Output of a DFT surrogate for materials that may not exist:

compound  space group  case  functional  formation energy of a pair of neighbouring anti-site defects [eV]
CaIrGa4  Pmma, orthorhombic  interchange of one Ca atom and one Ir atom, charge: 0  ML-DFT-r2SCAN  3.2
Gd4Si4Ru8CN3  P3m1, trigonal  interchange of one C atom and one Gd atom, charge: 0  ML-DFT-r2SCAN  6.2
TaNb4Si3  Fmmm, orthorhombic  interchange of one Nb atom and one Ta atom, charge: 0  ML-DFT-r2SCAN  0.0
Zn3(PO4)2  P-1  P and Zn on each other's sites, charge: 0  ML-DFT-r2SCAN  4.1
ZnSi2O4  I41/a, tetragonal  interchange of one Zn atom and one Si atom, charge: 0  ML-r2SCAN+U  2.0
cubic HfV2O7  Pa-3, cubic  interchange of one Hf atom and one V atom, charge: 0  ML-DFT-r2SCAN  2.7
Ti8Mo2Rh  C2/m  Ti and Rh on each other's sites, charge: 0  ML-DFT-r2SCAN  0.4
Cu4HfS4  I-42m  Cu and Hf on each other's sites, charge: 0  ML-DFT-r2SCAN  2.2
La2Al  Pnma, orthorhombic  interchange of one La atom and one Al atom, charge: 0  ML-DFT-r2SCAN  1.6
KTiCd5  P1, triclinic  interchange of one K atom and one Cd atom, charge: 0  ML-DFT-r2SCAN  0.9
Ag3Zn  Pm-3m, cubic  interchange of one Ag atom and one Zn atom, charge: 0  ML-DFT-r2SCAN  0.0
CoNi4Cu  P4/mmm, tetragonal  interchange of one Co atom and one Ni atom, charge: 0  ML-DFT-r2SCAN  -0.1